Machine-learning estimates, not calculations

crystal	theory	remark	W_sep [J/m^2]
TbHg (111) [Pm-3m]/BeO (0001)A [P6₃mc]	ML-r2SCAN+rVV10	this method failed a lab check: work of separation	2.25
BaPd (111) [Cmcm]/RbF (100) [Fm-3m]	ML-r2SCAN+rVV10	this method failed a lab check: work of separation	0.41
C2/m CuAl(10-1) on Pm-3m CoAl(110)	ML-r2SCAN+rVV10	-	3.4
ScSi (010) [Cmcm]/TaN (11-20) [P-6m2]	ML-r2SCAN+rVV10	-	2.81
LaCu₂ (10-11) [P6/mmm]/Ho (0001) [P6₃/mmc]	ML-r2SCAN+rVV10	-	2.41
Al₃Sc (111) in contact with TaN-ended ε-Fe2N-structured Ta₂N (10−11)	ML-r2SCAN+rVV10	this method has passed no lab check, and failed one on pairs that react	2.52
Pb (001) in contact with Mo-ended A15-structured Mo₃Si (110)	ML-r2SCAN+rVV10	this method has passed no lab check, and failed one on pairs that react	2.57
K (110) in contact with BN (110) (zinc blende type)	ML-r2SCAN+rVV10	this method failed its lab check	0.91